formula; method; remark; electron injection barrier [eV]
film of tetragonal TaAs(001) on cubic Ge(100); ML-r²SCAN+rVV10 with HSE06 band edges; this method failed a lab check; 0.66
film of hexagonal WB2(0001) on Cu2BeSnTe4(001) (I-42m); ML-r²SCAN+rVV10 with HSE06 band edges; this method failed a lab check; 0.23
film of cubic HfRu(110) on cubic Li3Sb(110), fit 2; ML-r²SCAN+rVV10 with HSE06 band edges; this method failed a lab check; 0.20
Pmmn RuB2(100) on I-42d CuGaSe2(110); ML-r²SCAN+rVV10 with HSE06 band edges; this method failed a lab check; 0.31
film of hexagonal Cr2AlC(0001) on orthorhombic ZrO2(100); ML-r²SCAN+rVV10 with HSE06 band edges; this method failed a lab check; 1.29
film of cubic Ni3Ge(110) on tetragonal AgAlTe2(110); ML-r²SCAN+rVV10 with HSE06 band edges; this method failed a lab check; 1.13
film of cubic Cu3Au(100) on orthorhombic Ag2GeS3(100); ML-r²SCAN+rVV10 with HSE06 band edges; this method failed a lab check; 0.46
film of hexagonal Ti3Al(10-10) on trigonal CuScS2(11-20); ML-r²SCAN+rVV10 with HSE06 band edges; this method failed a lab check; 0.55